Within ML-r²SCAN+rVV10, CoNdO9PbSrTi2 (P3c1, No. 158) is found to have a mean electron mass of 2.63 electron masses.
At6Li3Pb2PtTlZr (F-43m, No. 216) was studied in ML-r²SCAN+rVV10, where its mean electron mass equals 0.67 electron masses.
Within ML-r²SCAN+rVV10, Cd5Cl3F2I5 (P21/m, No. 11) is found to have a mean electron mass of 0.35 electron masses.
Within ML-r²SCAN+rVV10, Cd2HgSSe2 (Imm2, No. 44) is found to have a mean electron mass of 0.076 electron masses.
Co2H8O8P2Ti2 (P21/c, No. 14) was studied in ML-r²SCAN+rVV10, where its mean electron mass equals 10.4 electron masses.
Within ML-r2SCAN, F2Mg (Pa-3, No. 205) is found to have a mean electron mass of 0.51 electron masses.
AuHgRbS2 (P2/c, No. 13) was studied in ML-r²SCAN+rVV10, where its mean electron mass equals 0.47 electron masses.
Ag5AsSe4 (P1, No. 1) was studied in ML-r²SCAN+rVV10, where its mean electron mass equals 0.39 electron masses.